Machine-learning estimates, not calculations

{"compound": "CdTe", "system": "iodine on the tellurium site complexed with silver on the cadmium site", "method": "ML-predicted HSE06", "pair binding energy (positive means attraction) for Ag_Cd[−1] + I_Te[+1] ⇌ (Ag_Cd–I_Te)[0] [eV]": 0.5}
{"compound": "monoclinic HfO₂", "space_group": "P2₁/c", "system": "hydrogen interstitial defect complexed with phosphorus on the hafnium site", "method": "estimated HSE06", "pair binding energy (positive means attraction) for P_Hf[−1] + Hᵢ[−1] ⇌ (P_Hf–Hᵢ)[−2] [eV]": 0.99}